ML-DFT (r2SCAN) predicts that the TaMoN/ZnO(000$\bar{1}$) contact has an interface energy E$_{int}$ of -2.55 J m⁻².
ML-DFT (r2SCAN) gives F5 P1 Ra1 (#2) a hole mass of 6.6 mₑ.
ML-r2SCAN+rVV10 with HSE06 band edges gives the Ta$_{2}$Se–ML BiOBr interface (remark: this method failed a lab check) an n-SBH of -0.41 eV.
ML-r2SCAN+rVV10 predicts that the (20$\bar{1}$) surface of Au1 Ba12 Pd5 (#12) has a vacuum work function of 2.55 eV.
ML-DFT (r2SCAN) predicts that amorphous SiO2/HfO2 with an oxide layer of 75% Zr and 25% P (remark: a learned potential made the glass; this method failed a lab check; the HfO2 is largely crystalline) has a ΔV$_{th}$ of -0.179 V.
ML-DFT (r2SCAN) gives Bi2 O9 Ti3 (#9) (calculated at 300 K) an isotope-pure lattice thermal conductivity (LTC) of 1.73 W/(m·K).
ML-DFT (r2SCAN) predicts that amorphous Si68Ti32 oxide (remark: a learned potential made the glass) has an ε$_{s}$ of 6.37.
ML-r2SCAN, quasi-harmonic to first order predicts that V24Zn24TeN7 (P63mc) has an α$_{V}$/3 at 300 K (r2SCAN) of 10.8 ×10⁻⁶ K⁻¹.
ML-r2SCAN with HSE06 band edges gives the PdGa/GaN(0001) contact (remark: this method failed a lab check) an n-SBH of 1.16 eV.
ML-DFT-PBEsol gives Cs7Mg9In10Sn9 (C222) a shear modulus of elasticity of 13.9 GPa.
ML-DFT (r2SCAN) gives (SiO$_{2}$)$_{0.644}$(Y$_{2}$O$_{3}$)$_{0.149}$(SrO)$_{0.126}$(TiO$_{2}$)$_{0.08}$ glass (remark: a learned potential made the glass) a predicted electronic gap counting tail states of 3.58 eV.
ML-r2SCAN+rVV10 gives the (101) surface of Br4 Mo1 Y3 (#87) a vacuum work function of 3.31 eV.